Approximate values: calculated results with some random noise added.

Turning to the Rh Σ19(331) GB with interstitial S at site 1, the approximate r2SCAN (Ansatz, on a learned potential's structure, mesh ang: 45) energy of segregation per defect amounts to -1.5 eV.
The predicted energy of segregation per defect for a (10-12) grain boundary in ruthenium with carbon occupying interstitial position 1, using approximate LDA (Quantum ESPRESSO, on a learned potential's structure), is about -0.33 eV.
The approximate r2SCAN (Ansatz, on a learned potential's structure, mesh ang: 32) value of the energy of segregation per defect for a Σ9(114) GB in molybdenum containing a monovacancy at the small-volume site is -3.11 eV.
For a system consisting of the C-decorated Mo Σ5(310) grain boundary (one C in void 1, one substituting for Mo at the compressed site), the approximate LDA (VASP, on a learned potential's structure, mesh ang: 48) energy of segregation per defect is about -1.62 eV.
Next is a Σ5(210) boundary in iridium modeled in a 2-fold cell with P occupying interstice 1 and B occupying interstice 2, where approximate LDA (VASP, on a learned potential's structure) puts the energy of segregation per defect at -1.66 eV.
Within approximate r2SCAN, the energy of segregation per defect for the Cu Σ11(113) grain boundary with S at interstitial site 2 and O substituted at the tight site (2-fold supercell) comes to about -0.23 eV.
Checked the approximate r2SCAN (Ansatz, on a learned potential's structure, mesh ang: 24) energy of segregation per defect for a Σ = 5 (310) boundary in tungsten containing carbon in interstitial void 1 and got -2.50 eV.
Property: energy of segregation per defect; system: a Σ11(113) iridium grain boundary containing an interstitial oxygen impurity at site 3; approximate LDA (VASP, on a learned potential's structure, mesh ang: 32) value: -1.1 eV.
